# Approximate values from a learned model for real and hypothetical materials (not calculations)

Calculations on NiS2O6F2 in P-1, triclinic with ML-r2SCAN+rVV10 and HSE06 yield a high-frequency dielectric constant ε_∞ of 2.37.
With ML-r2SCAN0, we obtain for cesium rubidium lead fluoride (CsRbPbF6) in P-3m1, trigonal a high-frequency dielectric constant ε_∞ of 1.98.
Calculations on the point defect V_Ca^0 in Ca3SeF3 in R-3, rhombohedral (Ca-rich) with ML-r²SCAN yield an energy of formation of 1.61 eV.
With ML-r2SCAN with hybrid band edges, we obtain for 4H-SiC covered by Si0.9B0.1O1.95 (remark: a learned potential made the glass; this method failed a lab check) a conduction band lineup (Si0.9B0.1O1.95 measured from 4H-SiC) of 3.19 eV.
With ML-optB86b-vdW, we obtain for tantalum niobium vanadium fluoride (Ta3Nb4VF4) in Pbcm, orthorhombic an enthalpy of formation of -1.35 eV/atom.
Calculations on Tb4RhAl in F-43m with ML-r²SCAN yield a free-carrier plasma frequency of 1.37 eV.
With ML-r²SCAN, we obtain for amorphous Sr22.8Si18Ti3.1O38.8N17.4 (remark: a learned potential made the glass) a predicted bandgap energy with band tails included of 2.68 eV.
Calculations on a (210)-oriented surface of TiSi2NiAs2P2 in P-4m2, tetragonal with ML-r2SCAN+rVV10 yield a workfunction of 4.84 eV.